Machine-learning estimates for materials that may not exist (not first-principles results)

ML-r2SCAN+rVV10 gives ZrTaGe2 [Pnma] an estimated band gap of 0.00 eV.